Machine-learning estimates for materials that may not exist (not calculations):

Q: What does ML-r2SCAN meta-GGA give for BeMgSe₄Zn₂ [I4̄2m]?
A: The r2SCAN electronic dielectric constant is 5.6.

Q: What does ML-HSE06 hybrid DFT give for B₆Ba₂CdO₁₂ [Pc]?
A: The electronic dielectric constant is 2.7.